Predictions of a model fitted to DFT for known or invented materials (not calculations)

We ran ML-r²SCAN+rVV10 on the Al (001)–corundum-type In2O3 (01−12) interface (remark: this method failed a lab check) and found that its interface separation energy is 2.07 J m-2.

We ran ML-r²SCAN+rVV10 on the Pd (111)–YOF (0001) interface (remark: this method failed a lab check) and found that its interface separation energy is 0.59 J m-2.

We ran ML-r²SCAN+rVV10 on the Fe (110)–Zr-ended ZrB2 (0001) interface (remark: this method failed a lab check) and found that its interface separation energy is 4.57 J m-2.

We ran ML-r²SCAN+rVV10 on the Ga (010)–YF3 (001) interface (remark: this method failed a lab check) and found that its interface separation energy is 0.48 J m-2.

We ran ML-r²SCAN+rVV10 on the Tl (0001)–B-ended ScB2 (0001) interface (remark: this method failed a lab check) and found that its interface separation energy is 2.05 J m-2.

We ran ML-r²SCAN+rVV10 on the Al3Sc (111)–B-ended W2B (001) interface (remark: this method failed a lab check) and found that its interface separation energy is 3.27 J m-2.

When the Sb (0001)–BAs (110) interface is calculated with ML-r²SCAN+rVV10 (remark: this method failed a lab check), the interface separation energy is 0.51 J m-2.

We ran ML-r²SCAN+rVV10 on the CuAu (101)–V-ended V3Si (001) interface (remark: this method failed a lab check) and found that its interface separation energy is 3.36 J m-2.

When the Al (001)–Ni2Si (210) interface is calculated with ML-r²SCAN+rVV10 (remark: this method failed a lab check), the interface separation energy is 3.05 J m-2.

When the Sb (0001)–OsO2 (110) interface is calculated with ML-r²SCAN+rVV10 (remark: this method failed a lab check), the interface separation energy is 1.28 J m-2.

When the Pt (111)–B-ended TaB2 (0001) interface is calculated with ML-r²SCAN+rVV10 (remark: this method failed a lab check), the interface separation energy is 3.76 J m-2.

We ran ML-r²SCAN+rVV10 on the Fe (110)–NaF (001) interface (remark: this method failed a lab check) and found that its interface separation energy is 0.43 J m-2.